Rough figures, taken from calculations and perturbed at random.

Method: approximate r2SCAN+rVV10 with HSE06 band edges; property: VBO (In2Se3-oct relative to MoSeS); structure: a MoSeS/In2Se3-oct heterobilayer (remark: this method failed a lab check: barrier for holes); value: -0.87 eV.
For a BiTeI/BiTeCl heterobilayer (remark: this method failed a lab check: barrier for holes), approximate r2SCAN+rVV10 with HSE06 band edges gives the VBO (BiTeCl relative to BiTeI) as -0.79 eV.
The table lists the approximate r2SCAN+rVV10 with HSE06 band edges VBO (SnS relative to antimonene) for an antimonene/SnS heterobilayer (remark: this method failed a lab check: barrier for holes) as -0.32 eV.
The short answer is that the approximate r2SCAN+rVV10 with HSE06 band edges VBO (Mo0.75W0.25S2 relative to MoSeTe) for a MoSeTe/Mo0.75W0.25S2 heterobilayer (remark: this method failed a lab check: barrier for holes) is about -1.4 eV.
The approximate r2SCAN+rVV10 with HSE06 band edges value of the VBO (TiNBr relative to SnS2) for a SnS2/TiNBr heterobilayer (remark: this method failed a lab check: barrier for holes) is about 0.41 eV.
The VBO (PtS2 relative to WSeS) that approximate r2SCAN+rVV10 with HSE06 band edges assigns to WSeS on PtS2 (remark: this method failed a lab check: barrier for holes) is about -1.76 eV.
The approximate r2SCAN+rVV10 with HSE06 band edges VBO (ZrSeS relative to WSe2) for a WSe2/ZrSeS heterobilayer (remark: this method failed a lab check: barrier for holes) is -0.80 eV.
For a system consisting of a PbI2/Mo0.75W0.25S2 heterobilayer (remark: this method failed a lab check: barrier for holes), the approximate r2SCAN+rVV10 with HSE06 band edges VBO (Mo0.75W0.25S2 relative to PbI2) is 0.5 eV.
Approximate r2SCAN+rVV10 with HSE06 band edges VBO (BiBrTe relative to GaS) for a GaS/BiBrTe heterobilayer (remark: this method failed a lab check: barrier for holes): about 0.73 eV.
Entry for a MoSTe/WS2 heterobilayer (remark: this method failed a lab check: barrier for holes): approximate r2SCAN+rVV10 with HSE06 band edges VBO (WS2 relative to MoSTe) = about -0.7 eV.
[approximate r2SCAN+rVV10 with HSE06 band edges] The VBO (In2Se3-oct relative to CaFI) for a CaFI/In2Se3-oct heterobilayer (remark: this method failed a lab check: barrier for holes) is 0.6 eV.
Turning to HfSSe on MoS2 (remark: this method failed a lab check: barrier for holes), the approximate r2SCAN+rVV10 with HSE06 band edges VBO (MoS2 relative to HfSSe) amounts to about -0.16 eV.
The short answer is that the approximate r2SCAN+rVV10 with HSE06 band edges VBO (BiOCl relative to InOCl) for InOCl on BiOCl (remark: this method failed a lab check: barrier for holes) is about 0.9 eV.
Based on approximate r2SCAN+rVV10 with HSE06 band edges, the VBO (SnSe2 relative to MgPSe3) for a MgPSe3/SnSe2 heterobilayer (remark: this method failed a lab check: barrier for holes) is estimated at 0.38 eV.
Using approximate r2SCAN+rVV10 with HSE06 band edges, we find that the VBO (MoSi2N4 relative to WS2) for WS2 on MoSi2N4 (remark: this method failed a lab check: barrier for holes) is 0.21 eV.
Approximate r2SCAN+rVV10 with HSE06 band edges puts the VBO (WSTe relative to WTe2) for a WTe2/WSTe heterobilayer (remark: this method failed a lab check: barrier for holes) at about 0.35 eV.
Based on approximate r2SCAN+rVV10 with HSE06 band edges, the VBO (HfS3 relative to PbBi2Te4) for a PbBi2Te4/HfS3 heterobilayer (remark: this method failed a lab check: barrier for holes) is estimated at about -1.05 eV.
Within approximate r2SCAN+rVV10 with HSE06 band edges, the VBO (ZrS3 relative to MoS2) for a MoS2/ZrS3 heterobilayer (remark: this method failed a lab check: barrier for holes) comes to about -1.27 eV.
